Calculated results with some random noise added

crystal; case; method; remark; result
rock-salt MgO; Li substituting for Mg directly beside Li at a site normally held by Mg; approximate HSE06; -; binding energy (positive if they attract) (Li_Mg(-1) + Li_Mg(-1) → Li_Mg–Li_Mg(-2)) -0.76 eV
zinc-blende ZnTe; P_Te-V_Zn pair; approximate HSE06; P_Te–v_Zn can rearrange into a lower defect; ε(-2/-3) referenced to the valence band edge 1.15 eV
Al2O3; Hf_Al–V_Al pair in the -2 charge state, θ-phase; approximate HSE06; -; kinetic barrier to long-range diffusion (along [0 1 0]) 2.28 eV
Si; vacancy-mediated C_Si (V_Si partner), q = -1, diamond-cubic, unpaired electrons: 1; approximate HSE06; -; long-range migration barrier (in all three dimensions) 2.83 eV